Estimated by a model fitted to DFT

monoclinic ZrO2, N on O's site next to Na on Zr's site; ML-predicted HSE06; binding energy (positive if they attract) (between neutral defects) 4.74 eV
Hf0.5Zr0.5O2 in hafnia's polar orthorhombic form, with Hf and Zr in alternate (001) planes, B atom occupying a Zr site paired with a Sc_Hf substitution; ML-estimated HSE06; binding energy (Fermi level at mid-gap) 0.04 eV
monoclinic HfO2, In on Hf's site next to a vacancy of Hf; ML-HSE06; binding energy (positive if they attract) (In_Hf(-1) + v_Hf(-2) → In_Hf–v_Hf(-3)) 0.08 eV
SiC (F-43m), migration of interstitial Hf, 3C, charge +2; ML-predicted r2SCAN; migration enthalpy 1.96 eV
wurtzite AlN, complex of a Be atom occupying an Al site and Sn at an Al site; ML-predicted HSE06; binding energy (positive if they attract) (Fermi level at the valence band's top) 0.14 eV